- Sr₂ZnSeO₆ (space group P6₃/mmc): ML-DFT (r2SCAN) electron band mass 0.4 m₀
- BaYSe₂F (space group P4/mmm): ML-r2SCAN+rVV10 electron band mass 0.4 m₀
- Cs₄Ba₂SnP₄ (space group Cc): ML-r2SCAN+rVV10 electron band mass 0.5 m₀
- Sn(BrO3)4 (space group P-1): ML-r2SCAN+rVV10 electron band mass 1.3 m₀
- NaBr (space group Fm3̄m): ML-r2SCAN+rVV10 electron band mass 0.3 m₀
- PbAl(OH)₂F₃ (space group P1̄): ML-r2SCAN+rVV10 electron band mass 1.0 m₀
- Nb₄Ge₃O₁₆ (space group C222₁): ML-r2SCAN+U electron band mass 2.2 m₀
- C₁₃H₁₂ClN₃O₃ (space group Cc): ML-r2SCAN+rVV10 electron band mass 9 m₀
- Cs₄BiTe₆ (space group P2₁/c): ML-r2SCAN+rVV10 electron band mass 0.9 m₀
- CsRb₂TlCl₆ (space group R3̄): ML-r2SCAN+rVV10 electron band mass 1.2 m₀
- Rb₂PtS₂ (space group Immm): ML-r2SCAN+rVV10 electron band mass 0.9 m₀
- RbKMg2As2 (space group P4mm): ML-r2SCAN+rVV10 electron band mass 0.19 m₀